Estimated by a model fitted to DFT

surrogate r2SCAN+rVV10 run on I4/mmm WSi2(001) on P6/mmm ThNi2(0001) finished: work per unit area to separate the interface into two free surfaces = 4.6 J/m^2
surrogate r2SCAN+rVV10 run on GaSe(0001) [P-6m2] with an orthorhombic Pd2B(101) overlayer (remark: this method failed a lab check: work of separation) finished: work per unit area to separate the interface into two free surfaces = 0.6 J/m^2
surrogate r2SCAN+rVV10 run on rhombohedral Ca2PI(10-14) with a cubic Nb3Au(110) overlayer (remark: this method failed a lab check: work of separation) finished: work per unit area to separate the interface into two free surfaces = 1.49 J/m^2
surrogate r2SCAN+rVV10 run on orthorhombic Sb2S3(101) with a cubic ScRh3(100) overlayer (remark: this method failed a lab check: work of separation) finished: work per unit area to separate the interface into two free surfaces = 2.52 J/m^2
surrogate r2SCAN+rVV10 run on Pm-3m SmRh(110) on I-42d CuInSe2(101) (remark: this method failed a lab check: work of separation) finished: work per unit area to separate the interface into two free surfaces = 1.84 J/m^2
surrogate r2SCAN+rVV10 run on Cmce Ga(001) on I4/mmm TiAl3(001) finished: work per unit area to separate the interface into two free surfaces = 2.9 J/m^2
surrogate r2SCAN+rVV10 run on monoclinic Te2O5(100) with an orthorhombic SrCaSi(001) overlayer finished: work per unit area to separate the interface into two free surfaces = 3.63 J/m^2
surrogate r2SCAN+rVV10 run on P63/mmc Hf2S(0001) on P6/mmm SrAg5(10-10) finished: work per unit area to separate the interface into two free surfaces = 2.67 J/m^2
surrogate r2SCAN+rVV10 run on hexagonal Hf5Si3(0001) with a hexagonal Ru(0001) overlayer finished: work per unit area to separate the interface into two free surfaces = 4.51 J/m^2
surrogate r2SCAN+rVV10 run on Pm-3m TiRu(100) on Pnma PbCl2(100) (remark: this method failed a lab check: work of separation) finished: work per unit area to separate the interface into two free surfaces = 1.78 J/m^2
surrogate r2SCAN+rVV10 run on orthorhombic Ag3PSe4(010) with a hexagonal Ti2AlC(0001) overlayer (remark: this method failed a lab check: work of separation) finished: work per unit area to separate the interface into two free surfaces = 3.13 J/m^2
surrogate r2SCAN+rVV10 run on Pm-3m CuAu3(111) on Fm-3m Al(100) finished: work per unit area to separate the interface into two free surfaces = 2.68 J/m^2